Estimates for ideal, clean interfaces

ScSe (100) [Fm3̄m] with a MnPd (001) [P4/mmm] overlayer by ML-predicted r²SCAN+rVV10 -> work of separation (WoS) 2.41 J/m^2
SiC₂N₄ (110) [Pn3̄m] with a Ta₅B₆ (010) [Cmmm] overlayer by ML-predicted r²SCAN+rVV10 (remark: this method failed a lab check: work of separation) -> work of separation (WoS) 0.82 J/m^2
ScAlO₃ (100) [Pnma] with a TmN (100) [Fm3̄m] overlayer by ML-predicted r²SCAN+rVV10 -> work of separation (WoS) 1.25 J/m^2
Cs (110) [Im3̄m] with a Cu₃Al (100) [Pmmn] overlayer by ML-predicted r²SCAN+rVV10 -> work of separation (WoS) 0.97 J/m^2